Estimates, from a fitted model

Columns: ML-estimated Debye temperature Θ_D [K]; ML-estimated bulk modulus [GPa]; ML-estimated formation enthalpy [eV/atom]
Ga2 La1 Pd1: 263 90 -0.8
Zr0.8Ce0.2MnSi: 450 130 -0.69
NiP4: 521 120 -0.31
Cr5 P3 Ti1: 566 170 -0.65
Ni2GeC: 425 180 -0.07
NdKRh4Si4 (P4/mmm): 346 90 -0.9
Al1 Cl6 Cu2 Se2: 168 16 -1.0
Cu2 Ga1 Hf1: 291 140 -0.37
BaMo0.9W0.1O4: 290 57 -2.7
TaAuSi: 303 190 -0.31
In2 Tl1: 95.4 38 -0.03
Hf2 O7 Sc2 (Fd-3m, No. 227): 544 190 -3.8
Rb2Zn5Sn3: 205 36 -0.19
Se0.98Te0.02 (Fm-3m): 154 15 0.03
Ga6 Na10 Zn3: 255 25 -0.11
HoTl0.42Pd0.58Ni: 236 100 -0.59
Ge1 Pt1 Y1: 284 130 -1.2
Ba2CuW0.8Te0.2O6: 342 120 -2.5
Cs1 S6 Sb1 Sn2: 193 21 -0.65
Ag1 S2: 238 59 -0.09
Sr2Al4Ir6Au7: 208 160 -0.49
Er1 Ge3 Ir1: 273 120 -0.67
TaSn0.5Te1.5: 179 57 -0.43
P12 Ru4 Tm1 (Im-3, No. 204): 557 180 -0.66